Estimated by a model fitted to DFT

periclase (MgO), single Re atom replacing Mg next to a single Ni interstitial; ML-predicted HSE06 (remark: shallow levels aren't counted); thermodynamic +2/+1 level above the valence band: 3.46 eV
h-BN (P63/mmc), O in place of one N atom beside a F_N substitution; estimated HSE06; fixed-charge binding energy (q = -1): 2.39 eV
β-Si3N4 (P63/m), Be on Si's site next to Hf on Si's site; ML-HSE06; binding energy (positive if they attract) (between neutral defects): 0.71 eV
4H-SiC, complex of a S_C substitution and a S atom occupying a Si site; ML-HSE06; binding energy (positive if they attract) (S_C(+1) + S_Si(0) → S_C–S_Si(+1)): 1.68 eV
monoclinic Ga2O3, substitutional sodium on the gallium sublattice next to a N_i interstitial; ML-estimated HSE06 (remark: shallow levels aren't counted); depth of the -2/-3 level below the CBM: 0.4 eV
α-Al2O3, B_Al-K_Al pair; surrogate HSE06; association energy for B_Al(0) + K_Al(0) → B_Al–K_Al(0): 1.59 eV
diamond-cubic Ge (Fd-3m), complex of an As_Ge substitution and an extra, interstitial Li atom; ML-estimated HSE06; binding energy, neutral complex from neutral partners: 0.05 eV
cubic GaP, substitutional Te on the P sublattice paired with an extra, interstitial Mn atom; ML-predicted HSE06 (remark: shallow levels aren't counted); +1/0 thermodynamic level (from VBM): 1.81 eV
monoclinic HfO2, P on O's site next to Sn on Hf's site; ML-predicted HSE06 (remark: shallow levels aren't counted); transition level below conduction band (+5/+3): 3.86 eV
monoclinic zirconium dioxide, fluorine in an interstitial position next to vanadium in an interstitial position; ML-hybrid DFT (HSE06); association energy for $\mathrm{F_{i}}$′ + $\mathrm{vanadium_{i}}^{•••}$ -> ($\mathrm{F_{i}}$-$\mathrm{vanadium_{i}}$)$^{••}$ (positive means attraction): 1.02 eV
rutile TiO2 (P42/mnm), nearest-neighbour pair of the Sb-on-Ti substitution and a single Sn atom replacing Ti; ML-HSE06 (remark: shallow levels aren't counted); ε(+1/0) above the valence band maximum: 3.09 eV
α-quartz SiO2 (P3221), 1NN complex of interstitial O with Mg occupying one Si site; ML-predicted HSE06 (remark: shallow levels aren't counted); energy of the -1/-2 transition above the valence band top: 4.4 eV
ceria (CeO2) (Fm-3m), Sr occupying one Ce site as a nearest neighbour of Na at an interstitial site; estimated HSE06; binding energy associated with Sr_Ce(-2) + Na_i(+1) → Sr_Ce–Na_i(-1): 0.56 eV
HfZrO4 (Pc), Ag on Hf's site next to P on O's site, an ordered alloy; surrogate HSE06; pair binding energy (Ag_Hf(-3) + P_O(-1) → Ag_Hf–P_O(-4)): 0.03 eV
bixbyite In2O3, gallium at an oxygen site next to an extra, interstitial fluorine atom; ML-HSE06 (remark: shallow levels aren't counted); 0/-1 ionization level above the VBM: 2.58 eV
wurtzite ZnO, +1 state of As_O with a neighbouring V_O; ML-estimated r2SCAN; long-range migration barrier: 1.91 eV